A machine-learned model estimated all of the following values to approximate the stated functional; they are not calculations or measurements. Some random noise has been added.

With exchange and correlation described by ML-r2SCAN+rVV10, the relaxed separation work for Tl(0001) deposited over 10.6 atoms of F per square nanometre on MoSi2(101) (molybdenum disilicide structure) (remark: this method has passed no lab check, and failed one on pairs that react) is 0.74 J/m².
Property: relaxed film-substrate work of separation; system: the Cu(111)/BaO-ended BaZrO3(001) (cubic perovskite structure) junction incorporating an amount of Al equivalent to 0.10 ML (remark: this method failed a lab check: a work of adhesion's change between two substrates); ML-r2SCAN+rVV10 value: 1.3 J/m².
The ML-r2SCAN+rVV10 prediction for the relaxed separation energy per unit area of an overlayer of Ni(111) on Ti-ended Ti3AlC2(0001) (312 MAX structure) with 3.1e14 B atoms per square centimetre at the buried interface (remark: this method has passed no lab check, and failed one on pairs that react) is about 5.1 J/m².
The short answer is that the ML-r2SCAN+rVV10 relaxed separation work for Nb(110) on Pb-ended PbTiO3(100) (tetragonal perovskite structure) with 4.6e14 atoms/cm² of O where the two meet (remark: this method failed a lab check: a work of adhesion's change between two substrates) is 1.04 J/m2.
ML-r2SCAN+rVV10 separation energy per unit area (after relaxation, impurity kept on the side that minimizes the energy) for B-ended CuAl2-type W2B(001) covered first with 10.8 B atoms per square nanometre and then with Ag(111) (remark: this method has passed no lab check, and failed one on pairs that react): about 2.1 J/m2.
The ML-r2SCAN+rVV10 prediction for the relaxed work of separation (cost per unit area of detaching the film, with the impurity on the more favourable face) of Li(110) on Mo2C(111) (ζ-Fe2N structure) with 7.1e14 B atoms per square centimetre trapped beneath the film (remark: this method has passed no lab check, and failed one on pairs that react) is about 3.3 J/m2.
For the Ag(001)/ZrO2(001) (tetragonal zirconia structure) interface after the addition of 6.2e14 atoms/cm² of Ti (remark: this method failed a lab check: a work of adhesion's change between two substrates), the film-substrate work of separation (including relaxation, with the impurity remaining on the surface where it is more stable) at the ML-r2SCAN+rVV10 level of theory is 2.27 J/m².
In the ML-r2SCAN+rVV10 description of AgMg(110) on Mg-ended MgB2(0001) (aluminium diboride structure) with 1.0e15 Si atoms per square centimetre where the two meet (remark: this method has passed no lab check, and failed one on pairs that react), the work of separation (relaxed separated slabs minus the joined interface, per unit area, with the impurity on its preferred side) is 1.76 J/m2.
Using ML-r2SCAN+rVV10, we find that the relaxed film-substrate work of separation for Ir(001) bonded to LiYF4(112) (scheelite structure) with Cr at an areal density of 6.4 nm^-2 in between (remark: this method failed a lab check: a work of adhesion's change between two substrates) is 1.1 J/m2.
The ML-r2SCAN functional places the interfacial work of separation (both surfaces relaxed, impurity retained by the one that binds it more strongly) for the TiN(001)/Ti-ended Ti3AlC2(0001) (312 MAX structure) interface with 9.2 atoms/nm² of Mg (remark: not checked against measurements) at about 1.36 J/m2.
In the case of the Nb(110)/rock salt-type MgO(001) stack with 8.5 atoms/nm² of C between the layers (remark: not checked against measurements), the interfacial work of separation from ML-r2SCAN is 0.6 J/m2.
When a film of Rh(001) on La2O3(0001) (A-type sesquioxide structure) with B impurities at 5.6e14 cm⁻² at the interface (remark: this method failed a lab check: a work of adhesion's change between two substrates) is treated with ML-r2SCAN+rVV10, the film-substrate work of separation (including relaxation, with the impurity remaining on the surface where it is more stable) is 1.9 J/m2.
For a film of Sn(100) on Si-ended Ti3SiC2(0001) (312 MAX structure) with 4.1e14 atoms/cm² of Cl at the interface (remark: not checked against measurements), ML-r2SCAN gives the relaxed work of separation (impurity left on the energetically preferred surface) as 0.1 J/m².
As for an overlayer of In(101) on B-ended VB2(0001) (aluminium diboride structure) with 10.1 atoms of O per square nanometre at the buried interface (remark: not checked against measurements), the film-substrate work of separation (including relaxation, with the impurity remaining on the surface where it is more stable) with ML-r2SCAN comes out at 0.76 J/m².
Note that the ML-r2SCAN+rVV10 work of adhesion (energy per area to part the interface into relaxed surfaces, leaving the impurity where the energy is lower) for the Ni(111)/orthorhombic perovskite-type LaInO3(100) interface after the addition of S at an areal density of 10.6 nm^-2 (remark: this method failed a lab check: a work of adhesion's change between two substrates) is about 0.2 J/m2.
The entry for an interface holding S impurities at 1.2e15 cm⁻² between RuAl(110) and α-MoB-type WB(112) (remark: not checked against measurements) records the ML-r2SCAN relaxed work of adhesion as 1.3 J/m².
